Approximate values from a learned model:

AgNiPO4 (No. 14) (T/K = 300) was studied in ML-DFT-r2SCAN, where its mode-heat-capacity-weighted average anharmonic linewidth as a percentage of frequency equals 4.61. La2Mg4OsSe (Amm2) was studied in ML-DFT-r2SCAN, where its reflectivity at 550 nm equals 51.6 %. Within ML-DFT-r2SCAN, Zr6Ti14Co6Si6B3 (P4mm) is found to have a volume-normalized absorption cross section of a small nanosphere in water (700–1350 nm) of 4.37 μm²/μm³. Within ML-DFT-r2SCAN, LiTl2AlCl6 (No. 225) is found to have a DFT+SOC formation energy of -1.67 eV atom⁻¹. Within ML-r2SCAN+rVV10 shifted to the HSE06 gap, K2NaAgCl6 (No. 225) is found to have a direct absorption onset at α = 1 μm⁻¹ of 1.49 eV. Within ML-r2SCAN+rVV10, Ga6Sb2Te6Se5 (No. 12) is found to have an elastic modulus (E) of 37.1 GPa. Ca7HgO8 (No. 225) was studied in ML-DFT-HSE06, where its electronic polarizability αe equals 27.2 Å³ per formula unit. BaSbMnFeS6 (R3) (at 300 K) was studied in ML-r2SCAN+U, where its volumetric heat capacity at constant volume equals 1.71 MJ/(m³ K).